A fitted model's guesses for known or invented materials (not simulated directly):

In₁₈As₁₇Sb₃₂S₃₃ glass; ML-r2SCAN with HSE06's shift (remark: a learned potential made the glass; this method failed a lab check); estimated Tauc band gap 0.5 eV
amorphous La53Si32Hf11Ta4 oxide; ML-r2SCAN with HSE06's shift (remark: a learned potential made the glass; this method failed a lab check); estimated Tauc band gap 5.7 eV
amorphous Al46Hf29Co25 oxide; ML-r2SCAN with HSE06's shift (remark: a learned potential made the glass; this method failed a lab check); estimated Tauc band gap 4.4 eV
Si₀.₈₃Pb₀.₁B₀.₀₇O₀.₉₉₂N₀.₅₈₂ glass; ML-r2SCAN with HSE06's shift (remark: a learned potential made the glass; this method failed a lab check); estimated Tauc band gap 4.5 eV
70.1B₂O₃·16.8Al₂O₃·13.1TiO₂ glass; ML-r2SCAN with HSE06's shift (remark: a learned potential made the glass; this method failed a lab check); estimated Tauc band gap 4.8 eV
amorphous Si87P9B4 oxide; ML-r2SCAN with HSE06's shift (remark: a learned potential made the glass; this method failed a lab check); estimated Tauc band gap 8.0 eV
Ge₄₀Sb₁₆Se₄₄ glass; ML-r2SCAN with HSE06's shift (remark: a learned potential made the glass; this method failed a lab check); estimated Tauc band gap 0.7 eV
Hf₆Sb₅₁Se₄₃ glass; ML-r2SCAN with HSE06's shift (remark: a learned potential made the glass; this method failed a lab check); estimated Tauc band gap 0.7 eV